Estimates, from a fitted model

Each compound, then its ML-estimated enthalpy of formation ΔH_f [eV/at.]
TeBr [Fdd2, orthorhombic] = -0.24
Cs3Hf7PS23Sn6 = -1.25
CaNi3H4Se4O15 = -1.24
Mg2Sn0.8Si0.2 = -0.25
KAsF4 = -2.51
Na9I2 [P21/m, monoclinic] = -0.51
ordered Sr0.2Ca0.8O = -3.24
TiCuS3 [R-3, rhombohedral] = -1.04
CaZn3 = -0.27
Ba2As2H10C3O15 = -1.55
Rb3Li3RuO5 = -1.67
NaGa [Fd-3m] = -0.18
BaVO5Rb3 [P-1, triclinic] = -2.44
InFe6P5O20 = -2.16
EuSb2O6 = -2.23
ErSI = -2.04